Calculated results with some random noise added

Task: estimate the approximate HSE06 result for a complex of one Sn atom in place of a host Hf atom and the Ta_Hf substitutional defect at nearest-neighbour separation in m-HfO2.
Answer: binding energy (positive if they attract) (Sn_Hf(0) + Ta_Hf(+1) → Sn_Hf–Ta_Hf(+1)) 0.18 eV

Task: estimate the approximate HSE06 result for a complex of one Cu atom in an interstitial position and N at a site normally held by O at nearest-neighbour separation in alpha-Al2O3.
Answer: binding energy for N_O(+1) + Cu_i(+2) → N_O–Cu_i(+3) 0.33 eV

Task: estimate the approximate HSE06 result for an Au substitutional neighboring vanadium at an interstitial site in Si.
Answer: pair binding energy (positive means attraction) for neutral pair from neutral constituents 2.25 eV

Q: What does approximate HSE06 give for the nearest-neighbour configuration of Mg occupying one Hf site and the W-on-Hf substitution in HfZrO4 in Pc (an ordered alloy) (remark: some electrons of Mg_Hf–W_Hf(-6) may be the host's own; Mg_Hf–W_Hf(-6) may not be converged; some electrons of W_Hf(-6) may be the host's own; W_Hf(-6) may not be converged; the host may rearrange around W_Hf(-6))?
A: The complex binding energy with E_F at the conduction band's bottom is -0.44 eV.